Surrogate-model predictions for materials that may not exist:

Compound & Space group & Theory & Formation energy from the elements [eV/atom] \\
\hline
Zr2Al7CoSi & Imm2 & ML-r2SCAN & -0.42 \\